Estimates, from a fitted model

ML-estimated fundamental band gap [eV]
CsIn$_{5}$Se$_{8}$ 1.94
TiI0.92P0.08O 1.32
Ge3N3.95C0.05 3.25
ZnIn$_{2}$Se$_{3.57}$Te$_{0.43}$ 1.77
MnO$_{3}$Rb$_{4}$ 2.04
C$_{20.8}$Ir$_{5.2}$H$_{12}$S$_{8}$ 2.67
Mn$_{0.7}$Fe$_{0.3}$Ga$_{2}$O$_{4}$ 3.11
Cs$_{2}$AgBiBr$_{5.96}$I$_{0.04}$ 2.15
SrCSO 3.41
GaRbTe$_{2}$ 1.70
FeNO$_{5}$Ta$_{2}$ 1.62
LaCo0.96Ni0.04O3 0.44
GeH$_{2}$O$_{4}$Sr 5.37
Br$_{2}$CO 4.55
NaYbTe$_{1.6}$Se$_{0.4}$ 1.43
tetragonal K$_{2}$O$_{2}$S$_{4}$Ti (P4$_{2}$/mcm, No. 132) 2.22
P$_{0.3}$Si$_{0.7}$ 1.10
S$_{15}$Sn$_{4}$Sr$_{3}$Ta$_{3}$ 1.33
H$_{6}$N$_{3}$OV 3.33
Sr$_{0.999}$Eu$_{0.001}$BrI 5.55
V$_{2}$SbO$_{1.77}$Se$_{0.23}$I$_{3}$ 1.09
Sr$_{3}$As$_{2.85}$Sb$_{0.15}$N$_{7}$ 3.10
La$_{0.8}$Ti$_{1.2}$N$_{0.66}$O$_{2.28}$ 1.33
Rb$_{2.91}$K$_{0.09}$Bi$_{2}$Br$_{9}$ 2.56